Machine-learning estimates, not calculations

We ran ML-HSE06 on the Nb_Hf-Li_i complex in monoclinic HfO2 (P21/c) and found that its binding energy of the complex formed via Nb_Hf(+1) + Li_i(+1) → Nb_Hf–Li_i(+2) is -0.09 eV.